1. CaMoNiO<sub>9</sub>P<sub>2</sub> (Pnma, orthorhombic): ML-r2SCAN+U hole mass 4.8 m₀
2. FPZn<sub>2</sub> (I-42d, tetragonal): ML-r2SCAN hole mass 0.99 m₀
3. CuO<sub>7</sub>P<sub>2</sub>Sr (P2<sub>1</sub>/c, monoclinic): ML-r2SCAN hole mass 18.6 m₀
4. C<sub>13</sub>H<sub>20</sub>BrNSe<sub>2</sub> (P-1, triclinic): ML-r2SCAN+rVV10 hole mass 8.6 m₀
5. Na2PaTl3F14 (P2/m): ML-r2SCAN hole mass 3.9 m₀
6. La<sub>2</sub>Na<sub>3</sub>ScSe<sub>6</sub> (C2/m, monoclinic): ML-r2SCAN+rVV10 hole mass 1.04 m₀
7. O<sub>10</sub>Pu<sub>4</sub>Zr (R-3m, rhombohedral): ML-r2SCAN hole mass 6.1 m₀
8. barium hexafluoropalladate (R-3m, rhombohedral): ML-r2SCAN hole mass 4.8 m₀
9. Sr2EuCu2TaO8 (Cm): ML-r2SCAN hole mass 1.12 m₀
10. CsNi(SO4)F (Pna21): ML-r2SCAN+U hole mass 10.8 m₀
11. Cr<sub>2</sub>GeO<sub>6</sub>Ra (R3, rhombohedral): ML-r2SCAN+U hole mass 7.2 m₀
12. C<sub>27</sub>RuSi<sub>26</sub> (F-43m, cubic): ML-r2SCAN, without spin-orbit coupling, averaged at 300 K, over all directions mean hole effective mass m<sub>h</sub>* 1.15 m₀
13. F<sub>7</sub>Fr<sub>3</sub>Ni<sub>2</sub> (I4/mmm, tetragonal): ML-r2SCAN+U hole mass 12.2 m₀
14. AgCu3O2 (I4132): ML-r2SCAN+U hole mass 2.03 m₀
15. BaHgSnS4 (Ama2): ML-r2SCAN hole mass 1.27 m₀
16. InO<sub>6</sub>Rb<sub>3</sub>Y<sub>2</sub> (C2/m, monoclinic): ML-r2SCAN hole mass 3.5 m₀
17. Rb₂KCd₂Cl₇ (P1̄): ML-r2SCAN+rVV10 hole mass 3.4 m₀
18. Ge<sub>2</sub>In<sub>2</sub>O<sub>8</sub>Sr (P2<sub>1</sub>/c, monoclinic): ML-r2SCAN hole mass 12.0 m₀
19. CrHgMoO<sub>6</sub> (F-43m, cubic): ML-r2SCAN hole mass 2.93 m₀
20. Pb2NiF6 (I4/mmm): ML-r2SCAN+U hole mass 4.4 m₀
21. C<sub>8</sub>F<sub>15</sub>N<sub>3</sub>O<sub>3</sub>S (P-1, triclinic): ML-r2SCAN+rVV10 hole mass 16.5 m₀
22. Ba2NbO3N (Cmcm): ML-r2SCAN hole mass 0.52 m₀
23. Li<sub>2</sub>Se<sub>3</sub>Ti (P3, trigonal): ML-r2SCAN hole mass 0.69 m₀
24. FrLi<sub>2</sub>P (Pmmn, orthorhombic): ML-r2SCAN+rVV10 hole mass 0.64 m₀
25. AuO<sub>8</sub>P<sub>2</sub>V (P2<sub>1</sub>/m, monoclinic): ML-r2SCAN+U hole mass 4.3 m₀
26. KLuO<sub>8</sub>Te<sub>2</sub> (R3m, rhombohedral): ML-r2SCAN hole mass 3.10 m₀
27. Cs<sub>2</sub>F<sub>6</sub>KRu (Fm-3m, cubic): ML-r2SCAN hole mass 31.6 m₀
28. C18H17BrO2S (P-1): ML-r2SCAN+rVV10 hole mass 9.7 m₀
29. Ba<sub>3</sub>Mn<sub>2</sub>O<sub>7</sub> (I4/mmm, tetragonal): ML-r2SCAN hole mass 2.42 m₀
30. Ti2WI6 (C2/m): ML-r2SCAN+U+rVV10 hole mass 4.1 m₀
31. CaCoMn<sub>3</sub>O<sub>8</sub> (C2/m, monoclinic): ML-r2SCAN+U hole mass 2.87 m₀
32. Br<sub>6</sub>PbRbSb (P312, trigonal): ML-r2SCAN+rVV10 hole mass 7.0 m₀